# Neural-network predictions for real and hypothetical materials

Within ML-r²SCAN, Mo2FeCo2 [P4/mbm] (remark: without LO-TO splitting) is found to have a top zone-centre optical mode of 314 1/cm.
Within ML-r2SCAN with HSE06's shift, a-HfO₂-La₂O₃-SiO₂ (molar ratio 46.2:18.3:35.5) (remark: a learned potential made the glass; this method failed a lab check) is found to have an estimated Tauc gap energy ET of 5.9 eV.
Within ML-r²SCAN, Mn1 O6 Sr2 Zr1 [Fm3̄m] (at a temperature of 300 K) is found to have a lattice thermal conductivity κl in the absence of isotopic disorder of 7 W/m·K.
Within ML-r²SCAN, the crystalline W₃Cu–amorphous HfO₂ interface (remark: a learned potential made the glass) is found to have a W_sep (unrelaxed) of 2.8 J/m^2.
Within ML-r²SCAN, Au4 Sn8 Zn9 [Cmcm] is found to have an estimated E_gap of 0.0 eV.
Within ML-HSE06, Li4 Mn4 O11 Sr1 [P2/m] is found to have an estimated E_gap of 3.1 eV.
Ac2 Li2 Sc3 [Cmcm] was studied in ML-r2SCAN+rVV10, where its estimated E_gap equals 0.0 eV.
a-Sr₀.₇₄Si₀.₂₆ON₀.₁₈ was studied in ML-r²SCAN (remark: a learned potential made the glass), where its energy of formation equals -2.7 eV per atom.
Within ML-r2SCANh, Ca2ZnTeO6 [R-3] is found to have an estimated E_gap of 3.9 eV.
The (111) surface of mercuric molybdate (HgMoO₄) [C2/c] was studied in ML-r²SCAN, where its ionization potential (IP) equals 7.7 eV.
A neutral cobalt-site vacancy in Ca1 Co2 In5 [Immm] (cobalt-rich environment) was studied in ML-r²SCAN, where its energy of formation equals 0.0 eV.
Within ML-r2SCAN+rVV10 with HSE06 band edges, monoclinic LuNbO₄(110) grown on hexagonal MgMoN₂(0001) is found to have a valence band discontinuity ΔEv (positive if higher in LuNbO₄) of -4.8 eV.
Within ML-r²SCAN, the AlN(101̄0)–ZrZn₂ interface is found to have an interface energy of 1.5 J/m^2.
a-HfO₂-La₂O₃-SiO₂-Ta₂O₅ (molar ratio 51.2:16.1:29.8:3) was studied in ML-r²SCAN (remark: a learned potential made the glass), where its dielectric constant κ (static) equals 16.
Co2 Sc3 [P3̄m1] was studied in ML-r²SCAN, where its intraband plasma frequency equals 2.8 eV.
Within ML-r2SCAN+rVV10, K1 Li1 S3 Zr1 [P2₁/m] is found to have a CBM effective mass of 1.0 m_0.
The (011) surface of HfGa4S8 [Pnma] was studied in ML-r²SCAN, where its ionization potential (IP) equals 6.4 eV.
a film of Y(0001) on corundum-type Al₂O₃(0001) was studied in ML-r2SCAN+rVV10 with HSE06 band edges, where its electron injection barrier equals 3.2 eV.
the BaTiO₃/LaLu₀.₅Al₀.₅O₃ interface (substrate: LaScO₃(001)) was studied in an ML model of a dielectric-dependent hybrid + spin-orbit coupling (remark: this method failed a lab check), where its conduction band discontinuity ΔEc (positive if higher in LaAl₀.₅Lu₀.₅O₃) equals 3.3 eV.
Fluorine on the sulfur site in Ga4 S7 Sn1 [Pc] (in the growth regime where the defect forms most readily) was studied in ML-r2SCAN with HSE06 band edges (remark: further charges may be stable), where its defect formation energy E^f for a mid-gap Fermi level equals 0.9 eV.
Within ML-r²SCAN, As2 La1 Li1 Rh1 [P4/nmm] is found to have a G of 47 GPa.
Mg7 O43 Pb1 Sc14 Zr7 [Ibca] was studied in ML-r²SCAN (remark: without LO-TO splitting), where its top zone-centre optical mode equals 703 1/cm.
Br2 Fr1 H1 [C2/c] was studied in ML-r2SCAN+rVV10 (remark: without LO-TO splitting), where its top zone-centre optical mode equals 1133 1/cm.
Within ML-r²SCAN, the crystalline Ti₃In–amorphous HfO₂ interface, interfacial oxygen 2 nm⁻² (remark: a learned potential made the glass; this method failed a lab check) is found to have an effective work function of the metal on the dielectric of 3.7 eV.